crystalline Ni3Ti gate on amorphous Al2O3 / ML-r2SCAN (remark: a learned potential made the glass; this method failed a lab check) / effective work function 4.2 eV
crystalline Ti3AlN4 on amorphous ZrO2 / ML-r2SCAN (remark: a learned potential made the glass; this method failed a lab check) / effective work function 3.6 eV